# Approximate values from a learned model for known or invented materials

| crystal | space group | theory | remark | predicted band gap [eV] |
|---|---|---|---|---|
| HfSn₁₅S₃₂ | R3̄m | ML-DD-RSH-CAM with spin-orbit coupling | - | 2.1 |
| Ac₂O₂(O₂) | C2/m | ML-HSE06 | - | 5.1 |
| SrSe₃ | P1 | an ML model of an optimally tuned hybrid with spin-orbit coupling | - | 1.6 |
| Zr₂Zn₂GeO₈ | P1̄ | ML-DD-r2SCANH with spin-orbit coupling | - | 6.1 |
| SrMgTe₂ | I4̄2d | ML-evGW0 | - | 3.9 |
| ordered Cd₀.₅Zn₀.₅Se | R3m | ML-HSE06 | - | 1.7 |
| K2NaMgBr5 | Cmc21 | ML-HSE06 | - | 5.1 |
| disodium selenide (Na₂Se) | Fm3̄m | ML-HSE06 | - | 3.0 |
| NaAl(CO₃)₂ | R3̄ | an ML model of an optimally tuned hybrid with spin-orbit coupling | - | 9.6 |
| RbCON₄H | P1̄ | ML-HSE06 | - | 5.1 |
| iridium disulphide (IrS₂) | P3̄m1 | ML-HSE06+D3 | - | 0.0 |
| LiTlZn₆In₂S₁₀ | C2/m | ML-HSE06 | - | 2.3 |
| TmBaO3 | Pnma | ML-HSE06 | 4f levels left out | 0.0 |
| Cs2Tl4V7CrF32 | P-1 | ML-HSE06 | - | 2.7 |
| Pb4La3TiSe12 | Pm | an ML model of an optimally tuned hybrid with spin-orbit coupling | - | 0.7 |
| Ba3PuNb2O9 | P-3m1 | ML-HSE06 | - | 0.0 |
| Rb₃Ge₄ | P1 | ML-HSE06 | - | 1.3 |
| AgWO₂(AsO₄) | Pna2₁ | ML-HSE06 | - | 3.6 |
| CdSnF₆ | R3̄ | ML-HSE06 | - | 6.3 |
| NbCr₄C₂N | R3̄m | ML-HSE06 | - | 0.0 |
| BaCu₂In₄ | I4/mmm | ML-HSE06 | - | 0.0 |
| tantalum triselenide (TaSe₃) | P2₁/m | ML-HSE06 | - | 0.0 |
| Na2MgSiTe4 | I-4 | ML-HSE06 with spin-orbit coupling | - | 2.5 |
| Fr₈Zr₄Ti₁₂O₃₅Te | P1 | ML-G0W0 with spin-orbit coupling | - | 4.0 |
| strontium metaphosphate (SrP₂O₆) | P3̄1m | ML-GW (G₀W₀@r2SCAN) | - | 9.0 |
| ZnCHN₄·H₂O | Pmma | ML-HSE06 | - | 4.9 |
| TiAg₄SnP₄ | P2₁/m | ML-HSE06 | - | 0.0 |
| B₂Ge₂O₇ | C2/c | ML-GW (G₀W₀@HSE06) | - | 8.0 |
| InAsS₃ | P6₃/m | ML-HSE06 | - | 2.0 |
| POCl₂F | P2₁/c | ML-HSE06 | - | 7.0 |
| Hf₂Rh₃Sn₄ | Cmce | ML-HSE06 | - | 0.0 |
| RaPo | Pm3̄m | ML-HSE06 | - | 1.6 |